Neural-network predictions for known or invented materials (not simulated directly).

When Al5S8 [F-43m] is calculated with ML-r²SCAN (remark: probably metallic, and in good metals electrons carry most of the heat), the glass limit of κ$_{lat}$ is 1.00 W/(m·K). We ran ML-r²SCAN on Ta$_{8}$Ti$_{6}$Nb$_{17}$Ru$_{9}$ [No. 158] (remark: probably metallic, and in good metals electrons carry most of the heat) and found that its glass limit of κ$_{lat}$ is 0.96 W/(m·K). When TiCuPt [No. 187] is calculated with ML-r²SCAN (remark: probably metallic, and in good metals electrons carry most of the heat), the glass limit of κ$_{lat}$ is 0.89 W/(m·K). When CaCoZnGa$_{2}$ [No. 123] is calculated with ML-r²SCAN (remark: probably metallic, and in good metals electrons carry most of the heat), the glass limit of κ$_{lat}$ is 0.799 W/(m·K). We ran ML-r²SCAN on Mn5Zn10Ni9Pd6 [Amm2] (remark: probably metallic, and in good metals electrons carry most of the heat) and found that its glass limit of κ$_{lat}$ is 1.02 W/(m·K). We ran ML-r²SCAN on SiPd$_{9}$Sn$_{2}$ [No. 14] (remark: probably metallic, and in good metals electrons carry most of the heat) and found that its glass limit of κ$_{lat}$ is 0.808 W/(m·K). We ran ML-r2SCAN+U on Cr$_{2}$GeO$_{5}$ [No. 63] and found that its glass limit of κ$_{lat}$ is 2.00 W/(m·K). When Ca$_{3}$Pt$_{2}$IrZn$_{3}$ [No. 189] is calculated with ML-r²SCAN (remark: probably metallic, and in good metals electrons carry most of the heat), the glass limit of κ$_{lat}$ is 0.616 W/(m·K). We ran ML-r²SCAN on ZnHf3Sc [P-1] (remark: probably metallic, and in good metals electrons carry most of the heat) and found that its glass limit of κ$_{lat}$ is 0.604 W/(m·K). When SrRh$_{6}$GaIr$_{3}$ [No. 187] is calculated with ML-r²SCAN (remark: probably metallic, and in good metals electrons carry most of the heat), the glass limit of κ$_{lat}$ is 0.92 W/(m·K). When Zr$_{2}$O [No. 58] is calculated with ML-r²SCAN (remark: probably metallic, and in good metals electrons carry most of the heat), the glass limit of κ$_{lat}$ is 1.24 W/(m·K). When YNa$_{3}$S$_{4}$ [No. 186] is calculated with ML-r2SCAN+rVV10, the glass limit of κ$_{lat}$ is 0.729 W/(m·K). When MgIr2As [P4/mmm] is calculated with ML-r²SCAN (remark: probably metallic, and in good metals electrons carry most of the heat), the glass limit of κ$_{lat}$ is 0.792 W/(m·K). We ran ML-r²SCAN on Mg$_{5}$GaB$_{2}$Rh$_{4}$ [No. 87] (remark: probably metallic, and in good metals electrons carry most of the heat) and found that its glass limit of κ$_{lat}$ is 1.07 W/(m·K). We ran ML-r²SCAN on LaYTe$_{2}$Br$_{2}$ [No. 14] and found that its glass limit of κ$_{lat}$ is 0.369 W/(m·K). We ran ML-r²SCAN on Nb$_{5}$Si$_{4}$Mn [No. 123] (remark: probably metallic, and in good metals electrons carry most of the heat) and found that its glass limit of κ$_{lat}$ is 1.29 W/(m·K). When Zn2InSiAs4 [I-42m] is calculated with ML-r²SCAN (remark: probably metallic, and in good metals electrons carry most of the heat), the glass limit of κ$_{lat}$ is 0.597 W/(m·K). When Ca$_{4}$Sc$_{16}$Ru$_{15}$Rh$_{5}$ [No. 123] is calculated with ML-r²SCAN (remark: probably metallic, and in good metals electrons carry most of the heat), the glass limit of κ$_{lat}$ is 0.830 W/(m·K). When Al$_{3}$Ga$_{4}$Si$_{8}$ [No. 180] is calculated with ML-r²SCAN (remark: probably metallic, and in good metals electrons carry most of the heat), the glass limit of κ$_{lat}$ is 1.15 W/(m·K). We ran ML-r²SCAN on Ti3Co12Ni2Au3 [P4/mmm] (remark: probably metallic, and in good metals electrons carry most of the heat) and found that its glass limit of κ$_{lat}$ is 1.11 W/(m·K). When Ba$_{2}$Pd$_{6}$AlB [No. 166] is calculated with ML-r²SCAN (remark: probably metallic, and in good metals electrons carry most of the heat), the glass limit of κ$_{lat}$ is 0.581 W/(m·K). When Au$_{2}$Co$_{3}$Ga [No. 164] is calculated with ML-r²SCAN (remark: probably metallic, and in good metals electrons carry most of the heat), the glass limit of κ$_{lat}$ is 0.754 W/(m·K). When MnNiAu$_{6}$ [No. 12] is calculated with ML-r²SCAN (remark: probably metallic, and in good metals electrons carry most of the heat), the glass limit of κ$_{lat}$ is 0.521 W/(m·K). When Zn$_{3}$SnO$_{5}$ [No. 187] is calculated with ML-r2SCAN+rVV10, the glass limit of κ$_{lat}$ is 1.25 W/(m·K). We ran ML-r2SCAN+rVV10 on C$_{14}$H$_{10}$CoN$_{6}$O$_{4}$ [No. 9] and found that its glass limit of κ$_{lat}$ is 0.91 W/(m·K). We ran ML-r2SCAN+rVV10 on Ba$_{4}$La$_{3}$YAg$_{4}$Se$_{9}$S$_{3}$ [No. 11] and found that its glass limit of κ$_{lat}$ is 0.508 W/(m·K). We ran ML-r²SCAN on Ba$_{3}$Li$_{4}$PdAu$_{6}$ [No. 99] (remark: probably metallic, and in good metals electrons carry most of the heat) and found that its glass limit of κ$_{lat}$ is 0.387 W/(m·K). We ran ML-r²SCAN on Y$_{6}$AgPt$_{24}$Rh$_{4}$ [No. 155] (remark: probably metallic, and in good metals electrons carry most of the heat) and found that its glass limit of κ$_{lat}$ is 0.714 W/(m·K). We ran ML-r²SCAN on ZrRuPtAu$_{5}$ [No. 156] (remark: probably metallic, and in good metals electrons carry most of the heat) and found that its glass limit of κ$_{lat}$ is 0.599 W/(m·K). When Pd$_{6}$CuSn [No. 123] is calculated with ML-r²SCAN (remark: probably metallic, and in good metals electrons carry most of the heat), the glass limit of κ$_{lat}$ is 0.729 W/(m·K). We ran ML-r²SCAN on Nb$_{5}$Mo$_{4}$Pt [No. 123] (remark: probably metallic, and in good metals electrons carry most of the heat) and found that its glass limit of κ$_{lat}$ is 0.92 W/(m·K). When Au5AgNi6 [Immm] is calculated with ML-r²SCAN (remark: probably metallic, and in good metals electrons carry most of the heat), the glass limit of κ$_{lat}$ is 0.729 W/(m·K).